Source of all values: a machine-learned model estimating the named method's output, not calculations or measurements. Some random noise has been added.

For a system consisting of ruthenium (0001) on MnP-structured iridium monosilicide (011) with N at 0.54 monolayer coverage trapped beneath the film (remark: this method has passed no lab check, and failed one on pairs that react), the ML-predicted r2SCAN+rVV10 work of separation after relaxation is about 2.5 J m⁻².
Next is titanium nitride (001)/Ti-terminated 211 MAX-structured Ti2AlC (0001) with 7.2e14 atoms/cm² of O between film and substrate (remark: this method has passed no lab check, and failed one on pairs that react), where ML-predicted r2SCAN+rVV10 puts the relaxed film-substrate work of separation at 1.3 J m⁻².
The ML-predicted r2SCAN+rVV10 value of the relaxed interfacial work of separation for gallium (010) bonded to molybdenum disilicide-structured tungsten disilicide (101) with S at a coverage of 0.38 ML in between (remark: this method has passed no lab check, and failed one on pairs that react) is 1.41 J m⁻².
This section concerns the bismuth (0001)/BaO-terminated cubic perovskite-structured barium titanate (001) stack with F at 1.17 monolayer coverage between the layers (remark: not checked against measurements), whose relaxed work of separation (cost per unit area of detaching the film, with the impurity on the more favourable face) in ML-predicted DFT-r2SCAN is about 0.73 J m⁻².
This section concerns CuAu (101) on cuprite-structured cuprous oxide (111) with O at a dose of 6.5e14 cm^-2 between them (remark: not checked against measurements), whose interfacial work of separation (both surfaces relaxed, impurity retained by the one that binds it more strongly) in ML-predicted DFT-r2SCAN is 0.7 J m⁻².
With exchange and correlation described by ML-predicted r2SCAN+rVV10, the relaxed interfacial work of separation for the nickel monoaluminide (110)/B-terminated aluminium diboride-structured yttrium diboride (0001) boundary decorated with a sheet density of 1.4e15 O atoms per cm² (remark: this method has passed no lab check, and failed one on pairs that react) is 0.73 J m⁻².
Using ML-predicted r2SCAN+rVV10, we find that the relaxed work of adhesion for delafossite-structured PdCoO2 (01-12) covered first with 5.8 N atoms per square nanometre and then with rhodium (001) (remark: this method has passed no lab check, and failed one on pairs that react) is about 1.56 J m⁻².
This section concerns the interface between ruthenium aluminide (110) and rhombohedral perovskite-structured lanthanum aluminate (10-14) containing a sheet density of 6.2e14 O atoms per cm² (remark: this method failed a lab check: a work of adhesion's change between two substrates), whose work of adhesion (energy per area to part the interface into relaxed surfaces, leaving the impurity where the energy is lower) in ML-predicted r2SCAN+rVV10 is 2.15 J m⁻².
ML-predicted r2SCAN+rVV10 relaxed interfacial work of separation for a film of titanium aluminide (101) on X1 oxyorthosilicate-structured lanthanum oxyorthosilicate (-101) with 9.7 atoms of N per square nanometre at the interface (remark: this method failed a lab check: a work of adhesion's change between two substrates): 1.2 J m⁻².
ML-predicted r2SCAN+rVV10 predicts the relaxed separation work for the ruthenium (0001)/hafnium oxide (001) (baddeleyite type) interface after the addition of F at a coverage of 1/2 ML (remark: this method failed a lab check: a work of adhesion's change between two substrates) to be 2.1 J m⁻².
In this work, the relaxed work of adhesion for the interface between antimony (0001) and ZrO2-terminated cubic perovskite-structured barium zirconate (001) containing 5.3e14 atoms/cm² of Cl (remark: this method failed a lab check: a work of adhesion's change between two substrates) at the ML-predicted r2SCAN+rVV10 level is 0.6 J m⁻².
The ML-predicted DFT-r2SCAN number for the relaxed film-substrate work of separation of a film of bismuth (0001) on N-terminated tantalum nitride (10-12) (tungsten carbide type) with Si at 12.7 atoms per nm² at the interface (remark: not checked against measurements) is about 0.47 J m⁻².
ML-predicted DFT-r2SCAN puts the relaxed separation energy per unit area for the interface between aluminum (001) and Mg-terminated cubic perovskite-structured potassium magnesium fluoride (001) containing Mn at a dose of 6.4e14 cm^-2 (remark: not checked against measurements) at about 0.5 J m⁻².
